# Values estimated by a neural network for real and hypothetical materials (not calculations)

At the ML-r2SCAN level, HfPdSi in Pnma, #62 shows a reflectivity at 650 nm of 54.3 %.
According to ML-r2SCAN, CaYMg2Ag4 in R-3m has a reflectivity at 650 nm of 75.6 %.